Predictions of a model fitted to DFT for real and hypothetical materials

ML-r²SCAN run on Li₄Mg₄Sc₃BO₁₂ in P4bm finished: (k_t²)_max = 2.17 %
ML-r2SCAN+U and HSE06 run on LiYRu₃O₈ in P3m1 finished: maximum effective transverse piezoelectric coefficient e_31,f = 0.64 C m⁻²
ML-r²SCAN run on MgY2CrNi2Al2 in P1 finished: spin polarization ratio at the Fermi level = 6 %
ML-r2SCAN+U and HSE06 run on SrCdCrNiO₆ in Pc finished: absolute value of the hydrostatic piezoelectric charge coefficient = 3.99 pC/N